Machine-learning estimates, not calculations

Crystal & Method & Remark & W_sep [J m-2] \\
\hline
rhombohedral CaMgC₂O₆(101̄4)/rhombohedral MgPdF₆(011̄2) & surrogate r2SCAN+rVV10 & - & 0.61 \\
hexagonal YGa₂(0001)/tetragonal Ba₂HfS₄(001) & surrogate r2SCAN+rVV10 & this method failed a lab check: work of separation & 1.2 \\
Fm-3m Al(111) on P21/c As2Se3(010) & surrogate r2SCAN+rVV10 & this method failed a lab check: work of separation & 0.43 \\
tetragonal HfSiS(001)/cubic BeSe(100) & surrogate r2SCAN+rVV10 & this method failed a lab check: work of separation & 0.96 \\
rhombohedral LaAlO₃(101̄4)/rhombohedral ZnSnF₆(011̄2) & surrogate r2SCAN+rVV10 & - & 1.43 \\
tetragonal NbP(101)/trigonal HfS₂(0001) & surrogate r2SCAN+rVV10 & this method failed a lab check: work of separation & 0.54 \\
rhombohedral AlF₃(011̄2)/orthorhombic SrCaSn(100) & surrogate r2SCAN+rVV10 & - & 0.65 \\
hexagonal MoC(101̄0)/chalcopyrite AgGaTe₂(103) & surrogate r2SCAN+rVV10 & this method failed a lab check: work of separation & 1.36 \\
Pm-3m BaNbO3(100) on R-3 Pd20Te7(01-12) & surrogate r2SCAN+rVV10 & - & 2.01 \\
hexagonal Pt₂B(101̄0)/body-centered tetragonal In(101) & surrogate r2SCAN+rVV10 & - & 2.25 \\
P63/mmc Re(10-10) on I4/mmm HfH2(112) & surrogate r2SCAN+rVV10 & - & 3.45 \\
tetragonal BaZrN₂(001)/rhombohedral Al₄C₃(0001) & surrogate r2SCAN+rVV10 & - & 0.98 \\
hexagonal Hf₅Ge₃(101̄0)/orthorhombic BaTiO₃(010) & surrogate r2SCAN+rVV10 & this method failed a lab check: work of separation & 2.5 \\
I4/mcm Hf2Si(001) on Fm-3m LiI(100) & surrogate r2SCAN+rVV10 & this method failed a lab check: work of separation & 0.99 \\
rhombohedral Ti₅Al₂C₃(0001)/tetragonal WB(001) & surrogate r2SCAN+rVV10 & - & 5.3 \\
tetragonal Mo₃B₂(201)/cubic YSe(100) & surrogate r2SCAN+rVV10 & - & 1.98 \\
La(111) on a Si-terminated W5Si3-type W₅Si₃(110) substrate & surrogate r2SCAN+rVV10 & this method has passed no lab check, and failed one on pairs that react & 2.72 \\
Sr(111) on a rock salt-type KBr(001) substrate & surrogate r2SCAN+rVV10 & this method failed a lab check: a work of adhesion's change between two substrates & 0.22 \\
Cmm2 V2MoO8(010) on Fm-3m Rb2SnCl6(111) & surrogate r2SCAN+rVV10 & - & 0.27 \\
cubic FeNi₃(111)/cubic ZrO₂(111) & surrogate r2SCAN+rVV10 & this method failed a lab check: work of separation & 1.25 \\
trigonal Sm₂O₂S(011̄1)/orthorhombic BaCu₂Se₂(001) & surrogate r2SCAN+rVV10 & - & 0.88 \\
cubic Fe(110)/trigonal Si₃N₄(101̄0) & surrogate r2SCAN+rVV10 & this method failed a lab check: work of separation & 2.8 \\
tetragonal AgGaSe₂(101)/rhombohedral Sr₂NBr(0001) & surrogate r2SCAN+rVV10 & - & 0.42 \\
tetragonal NbPd₃(112)/cubic PdCu₃(110) & surrogate r2SCAN+rVV10 & - & 3.37 \\
fcc Pt(110)/AuCu3-type TmIn₃(100) & surrogate r2SCAN+rVV10 & - & 4.18 \\
CuPd(110) on a FeSi-type RhSi(001) substrate & surrogate r2SCAN+rVV10 & this method has passed no lab check, and failed one on pairs that react & 3.16 \\
TiSi₂(010) (Fddd)/monoclinic BiVO₄(110) & surrogate r2SCAN+rVV10 & this method failed a lab check: work of separation & 1.12 \\
L10 NbIr(110)/orthorhombic CaZrO₃(100) & surrogate r2SCAN+rVV10 & this method failed a lab check: work of separation & 2.07 \\
orthorhombic PtSi(101)/cubic Mg₂Sn(111) & surrogate r2SCAN+rVV10 & this method failed a lab check: work of separation & 1.74 \\
tetragonal TeO₂(100)/orthorhombic Ag₂BaSnSe₄(001) & surrogate r2SCAN+rVV10 & - & 0.33 \\
cubic ScPt₃(110)/cubic KZnF₃(100) & surrogate r2SCAN+rVV10 & this method failed a lab check: work of separation & 1.71 \\
I4/mmm VNi3(112) on Pm-3m RuAl(100) & surrogate r2SCAN+rVV10 & - & 5.28 \\